Surrogate-model predictions

Within estimated r2SCAN+rVV10, I4/mcm Ir3Si(101) on I4/mcm V5Si3(101) is found to have a work of separation of 5 J/m².